LaFeZr4Al2 (space group P4/mmm)
functional: ML-r2SCAN meta-GGA
bulk modulus: 84 GPa